Machine-learning estimates, not calculations

Compound & Theory & Remark & Interfacial work of separation [J m⁻²] \\
\hline
LaOF (001) [P4/nmm] covered by SrZrO$_{3}$ (110) [Pm-3m] & surrogate r2SCAN+rVV10 & - & 1.82 \\
VIr$_{3}$ (110) [Pm-3m] covered by LaCuO$_{3}$ (11-20) [R-3c] & surrogate r2SCAN+rVV10 & - & 3.88 \\
BaBr$_{2}$ (001) [Pnma] covered by MoO$_{2}$ (100) [P4$_{2}$/mnm] & surrogate r2SCAN+rVV10 & this method failed a lab check: work of separation & 0.36 \\
SiTe$_{2}$ (01-11) [P-3m1] covered by Ru (10-11) [P6$_{3}$/mmc] & surrogate r2SCAN+rVV10 & - & 3.29 \\
P63/mmc AlTi4N3(0001) on P63/mmc PdTe(0001) & surrogate r2SCAN+rVV10 & - & 3.62 \\
InSe (0001) [P6$_{3}$/mmc] covered by ScCl$_{3}$ (0001) [R-3] & surrogate r2SCAN+rVV10 & - & 0.18 \\
InGaAs$_{2}$ (100) [P-4m2] [zincblende (110)] covered by CuAu$_{3}$ (110) [Pm-3m] & surrogate r2SCAN+rVV10 & this method failed a lab check: work of separation & 1.7 \\
ZnCN$_{2}$ (110) [I-42d] covered by MgAu (110) [Pm-3m] & surrogate r2SCAN+rVV10 & this method failed a lab check: work of separation & 0.87 \\
ZnO (0001)A [P6$_{3}$mc] covered by Tb (0001) [P6$_{3}$/mmc] & surrogate r2SCAN+rVV10 & this method failed a lab check: work of separation & 4.38 \\
Rb$_{2}$S (111) [Fm-3m] covered by NbSi$_{2}$ (0001) [P6$_{2}$22] & surrogate r2SCAN+rVV10 & this method failed a lab check: work of separation & 0.47 \\
P-3m1 CaCd2Sb2(10-11) on Pbca ZnAs(001) & surrogate r2SCAN+rVV10 & - & 0.83 \\
SrCO$_{3}$ (101) [Pnma] covered by Bi (01-12) [R-3m] & surrogate r2SCAN+rVV10 & this method failed a lab check: work of separation & 0.24 \\
Ca$_{2}$SnO$_{4}$ (010) [Pbam] covered by Pd$_{4}$S (100) [P-42$_{1}$c] & surrogate r2SCAN+rVV10 & this method failed a lab check: work of separation & 2 \\
Nd$_{2}$O$_{2}$S (0001) [P-3m1] covered by Al$_{2}$O$_{3}$ (0001) [R-3c] & surrogate r2SCAN+rVV10 & - & 1.9 \\
ZrO$_{2}$ (100) [P4$_{2}$/nmc] covered by Y$_{2}$C (0001) [R-3m] & surrogate r2SCAN+rVV10 & this method failed a lab check: work of separation & 1.62 \\
NiSi (011) [Pnma] covered by Pd$_{3}$Te$_{2}$ (110) [Cmcm] & surrogate r2SCAN+rVV10 & - & 2.48 \\
Cu$_{3}$Sn (001) [Pmmn] covered by W (110) [Im-3m] & surrogate r2SCAN+rVV10 & - & 3.35 \\
GaP (110) [F-43m] covered by GaN (110) [F-43m] & surrogate r2SCAN+rVV10 & - & 1.71 \\
Ru (10-11) [P6$_{3}$/mmc] covered by PrPt$_{2}$ (111) [Fd-3m] & surrogate r2SCAN+rVV10 & - & 4.16 \\
SnO$_{2}$ (100) [P4$_{2}$/mnm] covered by Ta$_{4}$N$_{5}$ (001) [I4/m] & surrogate r2SCAN+rVV10 & this method failed a lab check: work of separation & 2.49 \\
La(001) on PdSi(111) (MnP structure) & surrogate r2SCAN+rVV10 & this method has passed no lab check, and failed one on pairs that react & 2.9 \\
Fm-3m La(100) on Pnma Pd3B(001) & surrogate r2SCAN+rVV10 & - & 3.22 \\
AlInN$_{2}$ (100) [Pmc2$_{1}$] [wurtzite (11-20)] covered by Ni$_{3}$Sn$_{4}$ (100) [C2/m] & surrogate r2SCAN+rVV10 & this method failed a lab check: work of separation & 2.31 \\
P-62m Pd2Si(0001) on P63/mmc Ru(10-10) & surrogate r2SCAN+rVV10 & - & 4.11 \\